Predictions of a model fitted to DFT for possibly hypothetical materials.

ML-r2SCAN meta-GGA run on tetragonal Co3NiPt5 [I4mm, no. 107] finished: plasma energy = 5.91 eV
ML-r2SCAN+U run on monoclinic CoCrO6Pt [C2/c, no. 15] finished: plasma energy = 1.16 eV
ML-r2SCAN meta-GGA run on hexagonal AuEu8Ga4In3 [P-62m, no. 189] finished: plasma energy = 1.81 eV
ML-r2SCAN meta-GGA run on Ca2Ni4AlSi3 [P-4m2] finished: plasma energy = 4.76 eV
ML-r2SCAN meta-GGA run on orthorhombic Ba2Cd3Sn [Fmmm, no. 69] finished: plasma energy = 2.14 eV
ML-r2SCAN meta-GGA run on orthorhombic Ba2CuGa4Ir [Amm2, no. 38] finished: plasma energy = 3.60 eV
ML-r2SCAN meta-GGA run on Zn14Sn21MoRh28 [Pm] finished: plasma energy = 2.97 eV
ML-r2SCAN meta-GGA run on orthorhombic Ba2Cu5Pd5 [Pmmm, no. 47] finished: plasma energy = 3.82 eV
ML-r2SCAN meta-GGA run on orthorhombic CaGaRh2Y [Imm2, no. 44] finished: plasma energy = 4.15 eV
ML-r2SCAN+rVV10 run on orthorhombic HfSe6SnW [Cmmm, no. 65] finished: plasma energy = 1.62 eV
ML-r2SCAN meta-GGA run on Ti7W6O30 [P3] finished: plasma energy = 1.02 eV
ML-r2SCAN meta-GGA run on ZnAg4Ga [I422] finished: plasma energy = 7.41 eV
ML-r2SCAN meta-GGA run on rhombohedral Cu3MgSr2 [R-3m, no. 166] finished: plasma energy = 4.75 eV
ML-r2SCAN meta-GGA run on Mn5Ir6O [Immm] finished: plasma energy = 3.19 eV
ML-r2SCAN meta-GGA run on monoclinic CuPd2Zn8 [C2/m, no. 12] finished: plasma energy = 7.32 eV
ML-r2SCAN+rVV10 run on tetragonal BiLa7O2Sb2 [I4/mmm, no. 139] finished: plasma energy = 3.22 eV
ML-r2SCAN meta-GGA run on Mg3Sc4Zn9Rh8 [P4/mmm] finished: plasma energy = 3.41 eV
ML-r2SCAN meta-GGA run on cubic B6Ir21Re2 [Fm-3m, no. 225] finished: plasma energy = 4.15 eV
ML-r2SCAN, from the Fermi surface run on tetragonal ordered Na2Si0.75Ge0.25Ir2 [P4/mmm, no. 123] finished: directionally averaged Drude plasma energy = 3.41 eV
ML-r2SCAN meta-GGA run on rhombohedral AlF6Sr [R-3m, no. 166] finished: plasma energy = 1.11 eV
ML-r2SCAN meta-GGA run on tetragonal Ga2NiPt4Sc [P4/mmm, no. 123] finished: plasma energy = 3.75 eV
ML-r2SCAN meta-GGA run on tetragonal N4SnTi2Zn6 [I4/m, no. 87] finished: plasma energy = 4.02 eV
ML-r2SCAN, from the Fermi surface run on hexagonal MnO2Os4Si5Zr8 [P6/mmm, no. 191] finished: directionally averaged Drude plasma energy = 2.12 eV
ML-r2SCAN meta-GGA run on tetragonal Ge2Mn2Y [I4/mmm, no. 139] finished: plasma energy = 2.10 eV
ML-r2SCAN meta-GGA run on cubic Au2MgTi [Fm-3m, no. 225] finished: plasma energy = 4.67 eV
ML-r2SCAN meta-GGA run on Fe2CoPt8 [C2/m] finished: plasma energy = 3.81 eV
ML-r2SCAN meta-GGA run on Ba2Cu7In12 [P-6] finished: plasma energy = 3.92 eV
ML-r2SCAN meta-GGA run on tetragonal Ge4Pt3Y2Zn [P-4m2, no. 115] finished: plasma energy = 4.77 eV
ML-r2SCAN meta-GGA run on rhombohedral C6FeIr2La5Os4 [R-3m, no. 166] finished: plasma energy = 2.15 eV
ML-r2SCAN+rVV10, from the Fermi surface run on Pt2Se [P-1] finished: directionally averaged Drude plasma energy = 3.55 eV
ML-r2SCAN meta-GGA run on Cu2Se3S [Pm] finished: plasma energy = 4.45 eV
ML-r2SCAN meta-GGA run on Sr2ScTiCu3Rh3 [Cc] finished: plasma energy = 2.78 eV